{"formula": "amorphous As52Ti48 oxynitride with 8% N", "xc": "ML-DFT-HSE06", "remark": "a learned potential made the glass", "predicted gap with tail states [eV]": 3.50}
{"formula": "amorphous Ge–Te–Se (16 at.% Ge, 10 at.% Te and 74 at.% Se)", "xc": "ML-DFT-HSE06", "remark": "a learned potential made the glass", "predicted gap without tail states [eV]": 2.10}
{"formula": "amorphous Sb64La22Al14 oxide", "xc": "ML-DFT-r2SCAN", "remark": "a learned potential made the glass", "predicted gap with tail states [eV]": 2.93}
{"formula": "amorphous As55Mg45 oxide", "xc": "ML-DFT-r2SCAN", "remark": "a learned potential made the glass", "predicted gap with tail states [eV]": 3.43}
{"formula": "amorphous Si₀.₅₃Mg₀.₃₁Y₀.₁₆Ox", "xc": "ML-DFT-HSE06", "remark": "a learned potential made the glass", "predicted gap with tail states [eV]": 5.61}
{"formula": "amorphous Si47Ti27Sr26 oxide", "xc": "ML-DFT-HSE06", "remark": "a learned potential made the glass", "predicted gap with tail states [eV]": 4.61}
{"formula": "amorphous Si-Sr-Ta-O-N (cation ratio Si:Sr:Ta = 55:30:15, N/(N+O) = 0.32)", "xc": "ML-DFT-r2SCAN", "remark": "a learned potential made the glass", "predicted gap with tail states [eV]": 2.90}
{"formula": "amorphous Si52Sc37La11 oxynitride with 30% N", "xc": "ML-DFT-HSE06", "remark": "a learned potential made the glass", "predicted gap with tail states [eV]": 4.28}
{"formula": "amorphous Y₀.₄₅Al₀.₃₄Si₀.₂₁Ox", "xc": "ML-DFT-r2SCAN", "remark": "a learned potential made the glass", "predicted gap with tail states [eV]": 4.43}
{"formula": "amorphous Sr49Al35Si16 oxide", "xc": "ML-DFT-r2SCAN", "remark": "a learned potential made the glass", "predicted gap with tail states [eV]": 3.84}
{"formula": "amorphous Ge–As–Se–S (7 at.% Ge, 27 at.% As, 22 at.% Se and 44 at.% S)", "xc": "ML-r2SCAN+D3", "remark": "a learned potential made the glass", "predicted gap without tail states [eV]": 2.04}
{"formula": "amorphous Al₀.₄₉Y₀.₃₉Si₀.₁₂Ox", "xc": "ML-DFT-r2SCAN", "remark": "a learned potential made the glass", "predicted gap with tail states [eV]": 4.35}